Properties predicted by machine learning for possibly hypothetical materials (not first-principles results):

Crystal; Method; Remark; CBO (In0.5Al0.5As0.625Sb0.375 relative to Hg0.0625Cd0.9375S) [eV]
HgxCd1−xS (x = 0.0625)/In0.5Al0.5As0.625Sb0.375 heterostructure, (110) orientation, at the in-plane lattice constant of InP; ML-HSE06 + SOC; this method failed a lab check; 0.76